Estimates, from a fitted model

For each compound: ML-estimated refraction index; ML-estimated Young's modulus [GPa]
Cs2RbBiCl6 1.71 19.8
MgGeAs2 (magnesium germanium diarsenide) 3.24 71
B0.98Ga0.02As 3.08 270
GeZnSe3 2.80 47.8
orthorhombic YPrO3 (space group #62) 2.08 181
langbeinite-type Na2Mg2S3O12 1.54 87
Tl2Cd2Se3O12 1.83 47.3
KCu4BP2O11 1.78 97
CeAs2H2CO6 1.74 57
Sr2MnScPO3 2.51 130
Lu3B5O12 1.81 270
Gd4Ti3Nb2O17 2.18 177
K2AgNiF6 1.69 49.1
Cs3S4P 1.88 15.9
monoclinic H2Al0.8Y0.2 (space group #14) 2.30 61
monoclinic Ag10ClOF4 (space group #14) 2.12 36.8
Nb0.83Ta0.17BO4 2.28 368
RbLiWO4 1.61 30.5
DyCdAsO 3.29 99
Nb0.1Ta0.9BO4 2.18 392
Mg9Ag6Sb2As6 3.94 68
Pr2(ZrN2)3 3.07 247
Ag3Zn2F7 1.65 53
RhS10Sb5 3.71 47.3
Pr2Ti2Se5S2 3.36 78
Sr3Ga2(OH)12 1.63 65
Zn3In2Si6O18 1.70 166
BaMgTeO 2.23 60
ZnIn2O4 (zinc indate) 2.01 168
AlV3O9 2.01 81
CaSn(CrO3)2 2.15 231
Ba2Ca2CoCuO6 2.13 118